According to ML-r2SCAN and HSE06, O7Sm2TcTl2 (R-3c, rhombohedral) has an ion-clamped dielectric constant of 5.30.
According to ML-r²SCAN, Nb2PtRh (I4/mmm, tetragonal) has a rigidity modulus of 103 GPa.
According to ML-r²SCAN, amorphous SiO2/HfO2 with an oxide layer of 75% Yb and 25% Zr (remark: a learned potential made the glass; this method failed a lab check; the HfO2 is largely crystalline) has a threshold voltage shift ΔVth of -0.199 V.
At the ML-r²SCAN level, Si16NiSnN14O13 (C2) shows a hole effective mass mh* of 8.1 m_0.
At the ML-r²SCAN level, Fe-Co-B-Al glass (23 at.% Co, 21 at.% B and 6 at.% Al, balance Fe) (remark: a learned potential made the glass; the modulus is about 15% above a fully relaxed glass's) shows a modulus of elasticity of 177 GPa.
At the ML-DD-RSH-CAM level, a Cl dopant on an O site in CaO6Sn2Sr (Pmc21, orthorhombic) (remark: further charges may be stable) shows an E(0/-1) - E_VBM of 5.24 eV.
According to ML-HSE, a P dopant on a Si site in CSi (P63mc, hexagonal) (remark: further charges may be stable) has an E(+1/0) - E_VBM of 2.95 eV.
At the ML-r2SCAN with HSE06 band edges level, an O vacancy in Ba3CaNb3O14P (Amm2, orthorhombic) (remark: further charges may be stable) shows an E(+1/0) - E_VBM of 3.65 eV.
At the ML-r2SCAN+U level, the O4Pb2S (1 1 0) surface (C2/c, monoclinic) (from the bulk band edges) shows an ionization potential (IP) of 5.51 eV.
At the ML-HSE level, H5MnNa2 (Pmn21, orthorhombic) shows a predicted VBM–CBM gap of 1.74 eV.
At the ML-r²SCAN level, Ag3Sn6Sr2 (P-62m, hexagonal) shows a predicted VBM–CBM gap of 0.00 eV.
According to ML-r2SCAN with HSE06 band edges, La on Si's site in Fr2SiS4 (P-3m1) (remark: further charges may be stable) has an E(+1/0) - E_VBM of 0.90 eV.
According to ML-r²SCAN, Co with S in solid solution (650 K) has a free energy change per solute atom on segregation from the bulk to grain boundaries of -1.04 eV.
According to ML-r2SCAN+rVV10 with HSE06 band edges, PtSi(101) (Pnma) deposited on MoS2(0001) (P63/mmc) (remark: this method failed a lab check) has a Schottky barrier Φn of 0.58 eV.
At the ML-r²SCAN level, C20H18O8 (P-1, triclinic) shows a predicted VBM–CBM gap of 2.66 eV.
According to ML-r²SCAN, CoInRhTi (P4/mmm, tetragonal) has an intraband plasma frequency of 3.08 eV.